A fitted model's guesses for materials that may not exist

When TlBF4 (space group Pnma) is calculated with ML-r²SCAN (remark: without LO-TO splitting), the ω<sub>max</sub>(Γ) is 1129 1/cm.
We ran ML-r2SCAN+rVV10 on orthorhombic P<sub>12</sub>O<sub>25</sub> (space group Pmn2<sub>1</sub>) (remark: without LO-TO splitting) and found that its ω<sub>max</sub>(Γ) is 1376 1/cm.
When rhombohedral HfCr<sub>3</sub>Ga<sub>5</sub>Se<sub>14</sub> (space group R3m) is calculated with ML-HSEsol (remark: without LO-TO splitting), the ω<sub>max</sub>(Γ) is 307 1/cm.
We ran ML-HSEsol on monoclinic HgBe<sub>3</sub>Se<sub>4</sub> (space group C2) (remark: without LO-TO splitting) and found that its ω<sub>max</sub>(Γ) is 556 1/cm.